Learned estimates of DFT results for possibly hypothetical materials (not simulated directly).

ML-r²SCAN gives amorphous In–As–Se (21 at.% In, 48 at.% As and 31 at.% Se) (remark: a learned potential made the glass) a dielectric constant κ (static) of 18.5.

ML-r²SCAN predicts that amorphous Sr-Zr-Hf-O-N (cation ratio Sr:Zr:Hf = 45:31:24, N/(N+O) = 0.6) (remark: a learned potential made the glass) has a dielectric constant κ (static) of 18.6.

ML-r²SCAN predicts that amorphous Fe76Ti24 oxide (remark: a learned potential made the glass) has a dielectric constant κ (static) of 19.4.

ML-r²SCAN gives amorphous GaSiInZnOx (Ga:Si:In:Zn = 35:29:28:8) (remark: a learned potential made the glass) a dielectric constant κ (static) of 10.1.